amorphous La2Be2O5 on 4H-SiC / ML-r2SCAN with hybrid band edges (remark: a learned potential made the glass; this method failed a lab check) / conduction band offset (CBO, barrier for electrons): 0.73 eV
4H-SiC with an a-N$_{0.6}$Ga$_{0.4}$O$_{2.1}$ overlayer / ML-r2SCAN with hybrid band edges (remark: a learned potential made the glass; this method failed a lab check) / conduction band offset (CBO, barrier for electrons): 1.33 eV
WSe$_2$ monolayer with an a-Ta$_{0.8}$Si$_{0.2}$O$_{1.6}$ overlayer / ML-r2SCAN with hybrid band edges (remark: a learned potential made the glass; this method failed a lab check) / conduction band offset (CBO, barrier for electrons): 0.54 eV
amorphous Lu2O3 on Si / ML-r2SCAN with hybrid band edges (remark: a learned potential made the glass; this method failed a lab check) / conduction band offset (CBO, barrier for electrons): 1.61 eV
GaN with an a-Y$_{0.6}$Lu$_{0.4}$O$_{1.5}$ overlayer / ML-r2SCAN with hybrid band edges (remark: a learned potential made the glass; this method failed a lab check) / conduction band offset (CBO, barrier for electrons): 1.32 eV
GaN with an a-BGaO$_3$ overlayer / ML-r2SCAN with hybrid band edges (remark: a learned potential made the glass; this method failed a lab check) / conduction band offset (CBO, barrier for electrons): 2.07 eV
Si with an a-Lu$_{0.9}$Ca$_{0.1}$O$_{1.45}$ overlayer / ML-r2SCAN with hybrid band edges (remark: a learned potential made the glass; this method failed a lab check) / conduction band offset (CBO, barrier for electrons): 1.62 eV
WSe$_2$ monolayer with an a-Nb$_{0.5}$Ge$_{0.5}$O$_{1.37}$N$_{0.59}$ overlayer / ML-r2SCAN with hybrid band edges (remark: a learned potential made the glass; this method failed a lab check) / conduction band offset (CBO, barrier for electrons): -0.31 eV
Ge with an a-Al$_{0.8}$Zr$_{0.2}$O$_{1.6}$ overlayer / ML-r2SCAN with hybrid band edges (remark: a learned potential made the glass; this method failed a lab check) / conduction band offset (CBO, barrier for electrons): 2.83 eV
amorphous Ga2Ti2O7 on monolayer WSe2 / ML-r2SCAN with hybrid band edges (remark: a learned potential made the glass; this method failed a lab check) / conduction band offset (CBO, barrier for electrons): 0.15 eV
amorphous Hf0.8Sc0.2O1.63N0.18 on monolayer WSe2 / ML-r2SCAN with hybrid band edges (remark: a learned potential made the glass; this method failed a lab check) / conduction band offset (CBO, barrier for electrons): 1.58 eV
WSe$_2$ monolayer with an a-Hf$_{0.8}$Nb$_{0.2}$O$_{2.1}$ overlayer / ML-r2SCAN with hybrid band edges (remark: a learned potential made the glass; this method failed a lab check) / conduction band offset (CBO, barrier for electrons): 0.73 eV
Si with an a-AlYO$_3$ overlayer / ML-r2SCAN with hybrid band edges (remark: a learned potential made the glass; this method failed a lab check) / conduction band offset (CBO, barrier for electrons): 1.75 eV
amorphous SrO on InP / ML-r2SCAN with hybrid band edges (remark: a learned potential made the glass; this method failed a lab check) / conduction band offset (CBO, barrier for electrons): 1.62 eV
4H-SiC with an a-In$_{0.9}$B$_{0.1}$O$_{0.91}$N$_{0.39}$ overlayer / ML-r2SCAN with hybrid band edges (remark: a learned potential made the glass; this method failed a lab check) / conduction band offset (CBO, barrier for electrons): -1.85 eV
WS$_2$ monolayer with an a-Ti$_{0.8}$Nb$_{0.2}$O$_{2.1}$ overlayer / ML-r2SCAN with hybrid band edges (remark: a learned potential made the glass; this method failed a lab check) / conduction band offset (CBO, barrier for electrons): -0.01 eV
amorphous Ho0.6Si0.4O1.7 on Si / ML-r2SCAN with hybrid band edges (remark: a learned potential made the glass; this method failed a lab check; 4f levels left out) / conduction band offset (CBO, barrier for electrons): 2.06 eV
amorphous Sc0.5Hf0.5O1.5N0.17 on InGaAs2 / ML-r2SCAN with hybrid band edges (remark: a learned potential made the glass; this method failed a lab check) / conduction band offset (CBO, barrier for electrons): 2.63 eV
Ga$_2$AsSb with an a-Si$_{0.6}$Ca$_{0.4}$O$_{1.6}$ overlayer / ML-r2SCAN with hybrid band edges (remark: a learned potential made the glass; this method failed a lab check) / conduction band offset (CBO, barrier for electrons): 3.35 eV
MoS$_2$ monolayer with an a-Sc$_{0.9}$Al$_{0.1}$O$_{1.5}$ overlayer / ML-r2SCAN with hybrid band edges (remark: a learned potential made the glass; this method failed a lab check) / conduction band offset (CBO, barrier for electrons): 2.81 eV
Si with an a-HfSe$_2$ overlayer / ML-r2SCAN with hybrid band edges (remark: a learned potential made the glass; this method failed a lab check) / conduction band offset (CBO, barrier for electrons): 0.98 eV
GaAs with an a-Al$_{0.8}$In$_{0.2}$O$_{1.5}$ overlayer / ML-r2SCAN with hybrid band edges (remark: a learned potential made the glass; this method failed a lab check) / conduction band offset (CBO, barrier for electrons): 0.74 eV
GaN with an a-Al$_{0.8}$La$_{0.2}$O$_{0.91}$N$_{0.39}$ overlayer / ML-r2SCAN with hybrid band edges (remark: a learned potential made the glass; this method failed a lab check) / conduction band offset (CBO, barrier for electrons): 1.81 eV
4H-SiC with an a-Al$_{0.8}$Tm$_{0.2}$O$_{1.5}$ overlayer / ML-r2SCAN with hybrid band edges (remark: a learned potential made the glass; this method failed a lab check; 4f levels left out) / conduction band offset (CBO, barrier for electrons): 0.90 eV
MoS$_2$ monolayer with an a-Hf$_{0.8}$Ba$_{0.2}$O$_{1.8}$ overlayer / ML-r2SCAN with hybrid band edges (remark: a learned potential made the glass; this method failed a lab check) / conduction band offset (CBO, barrier for electrons): 3.10 eV
Ge$_7$Sn with an a-La$_{0.9}$Lu$_{0.1}$O$_{0.91}$N$_{0.39}$ overlayer / ML-r2SCAN with hybrid band edges (remark: a learned potential made the glass; this method failed a lab check) / conduction band offset (CBO, barrier for electrons): 1.87 eV
WSe$_2$ monolayer with an a-Ti$_{0.6}$B$_{0.4}$O$_{1.8}$ overlayer / ML-r2SCAN with hybrid band edges (remark: a learned potential made the glass; this method failed a lab check) / conduction band offset (CBO, barrier for electrons): -0.04 eV
WS$_2$ monolayer with an a-Nb$_{0.9}$Pr$_{0.1}$O$_{2.4}$ overlayer / ML-r2SCAN with hybrid band edges (remark: a learned potential made the glass; this method failed a lab check; 4f levels left out) / conduction band offset (CBO, barrier for electrons): 0.13 eV
GaN with an a-La$_{0.6}$Si$_{0.4}$O$_{1.46}$N$_{0.16}$ overlayer / ML-r2SCAN with hybrid band edges (remark: a learned potential made the glass; this method failed a lab check) / conduction band offset (CBO, barrier for electrons): 2.30 eV
WS$_2$ monolayer with an a-Al$_{0.8}$Sm$_{0.2}$O$_{1.09}$N$_{0.27}$ overlayer / ML-r2SCAN with hybrid band edges (remark: a learned potential made the glass; this method failed a lab check; 4f levels left out) / conduction band offset (CBO, barrier for electrons): 2.14 eV
GaN with an a-Mg$_{0.7}$La$_{0.3}$O$_{1.15}$ overlayer / ML-r2SCAN with hybrid band edges (remark: a learned potential made the glass; this method failed a lab check) / conduction band offset (CBO, barrier for electrons): 1.32 eV
Si with an a-Si$_{0.8}$Be$_{0.2}$O$_{1.8}$ overlayer / ML-r2SCAN with hybrid band edges (remark: a learned potential made the glass; this method failed a lab check) / conduction band offset (CBO, barrier for electrons): 3.04 eV